amorphous Ca75Ti12Fe13 by ML-r²SCAN (remark: a learned potential made the glass) → mass density 2.1 g/cm^3
amorphous Zr67N33 oxide by ML-r2SCAN+rVV10 (remark: a learned potential made the glass) → mass density 5.0 g/cm^3
amorphous As16Ge45Se32Te7 by ML-r2SCAN+rVV10 (remark: a learned potential made the glass) → mass density 4.9 g/cm^3
amorphous Zr48Ni35Si17 oxide by ML-r2SCAN+rVV10 (remark: a learned potential made the glass) → mass density 4.9 g/cm^3
amorphous Zr59Ta30Hf11 oxide by ML-r2SCAN+rVV10 (remark: a learned potential made the glass) → mass density 6.8 g/cm^3
amorphous In73Ga22Ge5 oxide by ML-r2SCAN+rVV10 (remark: a learned potential made the glass) → mass density 6.5 g/cm^3
amorphous Si0.73Lu0.27O1.311N0.37 by ML-r2SCAN+rVV10 (remark: a learned potential made the glass) → mass density 4.4 g/cm^3
amorphous Al0.69Hf0.31O1.143N0.341 by ML-r2SCAN+rVV10 (remark: a learned potential made the glass) → mass density 5.7 g/cm^3
amorphous Fe55B40Nb5 by ML-r²SCAN (remark: a learned potential made the glass) → mass density 7.0 g/cm^3
amorphous 78.8ZnO–17.6SnO2–3.6Ga2O3 (mol%) by ML-r2SCAN+rVV10 (remark: a learned potential made the glass) → mass density 5.8 g/cm^3
amorphous Ge15As23Se62 by ML-r2SCAN+rVV10 (remark: a learned potential made the glass) → mass density 4.2 g/cm^3
Si–Mg–B–Al–O–N glass (24.8 at.% Si, 5.4 at.% Mg, 5 at.% B, 3.5 at.% Al, 47.7 at.% O and 13.5 at.% N) by ML-r2SCAN+rVV10 (remark: a learned potential made the glass) → mass density 2.5 g/cm^3
amorphous In37Sb17Te46 by ML-r2SCAN+rVV10 (remark: a learned potential made the glass) → mass density 6.0 g/cm^3
amorphous N53Al47 oxynitride with 20% N by ML-r2SCAN+rVV10 (remark: a learned potential made the glass) → mass density 3.3 g/cm^3
amorphous 37Al2O3–57.5WO3–5.5SiO2 (mol%) by ML-r2SCAN+rVV10 (remark: a learned potential made the glass) → mass density 4.6 g/cm^3
amorphous Si54B29Mg17 oxynitride with 40% N by ML-r2SCAN+rVV10 (remark: a learned potential made the glass) → mass density 2.5 g/cm^3
amorphous Fe55Si38Te7 by ML-r²SCAN (remark: a learned potential made the glass) → mass density 6.2 g/cm^3
amorphous Co76Si14Al10 by ML-r²SCAN (remark: a learned potential made the glass) → mass density 7.6 g/cm^3
amorphous W32Y39Mo29 by ML-r²SCAN (remark: a learned potential made the glass) → mass density 9.1 g/cm^3
amorphous Co26B30Nb19Fe25 by ML-r²SCAN (remark: a learned potential made the glass) → mass density 7.8 g/cm^3
amorphous 66.7HfO2–13Al2O3–14.7ZrO2–5.6SiO2 (mol%) by ML-r2SCAN+rVV10 (remark: a learned potential made the glass) → mass density 7.5 g/cm^3
amorphous Ge29As15S56 by ML-r2SCAN+rVV10 (remark: a learned potential made the glass) → mass density 3.2 g/cm^3
amorphous Si59Ca22B12Ni7 oxide by ML-r2SCAN+rVV10 (remark: a learned potential made the glass) → mass density 2.6 g/cm^3
amorphous Ta71Al17Ba12 oxide by ML-r2SCAN+rVV10 (remark: a learned potential made the glass) → mass density 6.8 g/cm^3